ML-HSE06 with spin–orbit coupling predicts that the Al0.8125Ga0.1875As0.625P0.375/GaAs0.4375P0.5625 interface (substrate: GaP0.75Sb0.25(001)) (remark: this method failed a lab check) has a valence band offset Ev(Al0.8125Ga0.1875As0.625P0.375) − Ev(GaAs0.4375P0.5625) of -0.42 eV.

ML-r2SCAN with HSE06's shift gives amorphous Si57N23W10Mg10 oxide (remark: a learned potential made the glass; this method failed a lab check) an estimated E_Tauc of 4.54 eV.

ML-hybrid DFT (HSE06) predicts that the Ni(La) defect in LaSF in P6_3/mmc, no. 194 (remark: further charges may be stable) has an acceptor ionization energy (0/1-) of 0.27 eV.

ML-r2SCAN+U gives CaHf(PO4)2 in P-3m1 (at 300 K) an isotope-pure lattice thermal conductivity (LTC) of 2.28 W/(m K).

ML-DFT (r2SCAN) predicts that Ca2KReO6 in Cc, no. 9 has an electron effective mass of 2.51 mₑ.

ML-DFT (r2SCAN) gives Co-Zr-Al glass (15 at.% Zr and 2 at.% Al, balance Co) (remark: a learned potential made the glass) a density of 8.34 g/cm3.

ML-r2SCAN with HSE06 band edges predicts that a film of Pt3Ga on AlN(10-10) (remark: this method failed a lab check) has a barrier height ΦBn of 3.15 eV.

ML-r2SCAN+rVV10 with HSE06 band edges predicts that Se on Br's site in AcBr3 in P63/m (remark: further charges may be stable) has an acceptor ionization energy (0/1-) of 1.92 eV.

ML-r2SCAN+rVV10 gives amorphous As57Sb7Te22Se14 (remark: a learned potential made the glass) a density of 5.11 g/cm3.

ML-DFT (r2SCAN) gives a Na3OF(210) slab in Pm-3m, no. 221 (from the bulk band edges) an ionization potential (IP) of 3.65 eV.

ML-r2SCAN+rVV10 predicts that amorphous Zr62Nb19Si19 oxide (remark: a learned potential made the glass) has a Young modulus of 110 GPa.

ML-r2SCAN+U predicts that BaLu2Mn2Fe2AsO13 in Imm2, no. 44 has an effective mass (holes) of 2.52 mₑ.

ML-DFT (r2SCAN) predicts that La3Ru2Sn3 in C2/m has a bulk modulus B of 70 GPa.

ML-r2SCAN+rVV10 gives Cs2PaTlSe2S2 in P3m1, no. 156 an electron effective mass of 10.8 mₑ.

ML-DFT (r2SCAN) gives SiYON glass (24.5 at.% Si, 13.2 at.% Y, 49.2 at.% O and 13.1 at.% N) (remark: a learned potential made the glass) an energy of formation (E_form) of -2.80 eV/atom.

ML-DFT (r2SCAN) predicts that a FeNi3(102) slab in Pmmm, no. 47 has a work function of 4.73 eV.

ML-DFT (r2SCAN) gives a WFe2B2(110) slab in P4/mbm, no. 127 a work function of 4.62 eV.

ML-r2SCAN+rVV10 with HSE06 band edges predicts that the CaWO4(001) (scheelite structure)–Al(111) interface has a barrier height ΦBn of 0.79 eV.

ML-DFT (r2SCAN) predicts that Al-Sr-Si-O glass (cation ratio Al:Sr:Si = 80:10:10) (remark: a learned potential made the glass) has an estimated band gap including tail states of 4.15 eV.

ML-DFT (r2SCAN) gives MgCoGeO4 in Imma, no. 74 a shear modulus μ of 84 GPa.

ML-PBEsol with spin–orbit coupling predicts that Fe3Al7 in Im-3m, no. 229 has a resistivity ρ at 300 K of 87 μΩ·cm.

ML-hybrid DFT (HSE06) predicts that Te-Si-Sb glass (19 at.% Si and 16 at.% Sb, balance Te) (remark: a learned potential made the glass) has an estimated bandgap energy with band tails omitted of 1.57 eV.

ML-DFT (r2SCAN) predicts that the (01-12) surface of HgCuO2 in R-3m has a surface formation energy of 0.38 J/m2.

ML-r2SCAN+rVV10 predicts that amorphous Te85Si15 oxide (remark: a learned potential made the glass) has a Young modulus of 47.3 GPa.

ML-DFT (PBEsol) gives MgTh2N3 in Immm, no. 71 a resistivity ρ at 300 K of 35.8 μΩ·cm.

ML-DFT (r2SCAN) predicts that a CaLa2Si6O16(01-1) slab in P1, no. 1 has a surface formation energy of 1.04 J/m2.

ML-HSE06 with spin–orbit coupling predicts that the Ge0.875Sn0.125/Si0.25Ge0.75 interface (substrate: Si0.5Ge0.5(110)) (remark: this method failed a lab check) has a valence band offset Ev(Ge0.875Sn0.125) − Ev(Si0.25Ge0.75) of 0.54 eV.

ML-r2SCAN with HSE06's shift predicts that Ta-Pb-O glass (cation ratio Ta:Pb = 76:24) (remark: a learned potential made the glass; this method failed a lab check) has an estimated E_Tauc of 4.32 eV.

ML-DFT (r2SCAN) gives Mg2Ta2O7 in P-1, no. 2 (temperature: 300) an isotopically pure average lattice thermal conductivity at 300 K (r2SCAN, BTE) of 3.7 W/(m K).

ML-r2SCAN+rVV10 predicts that a CsKSb2O4(110) slab in C2, no. 5 has an ionization potential (IP) of 3.87 eV.

ML-r2SCAN+rVV10 predicts that body-centered tetragonal In(001) grown on trigonal CaCd2As2(0001) (remark: this method failed a lab check) has an ideal work of separation (W_sep) of 0.80 J/m2.

ML-r2SCAN+rVV10 gives Al-Mg-O glass (cation ratio Al:Mg = 92:8) (remark: a learned potential made the glass) a Young modulus of 157 GPa.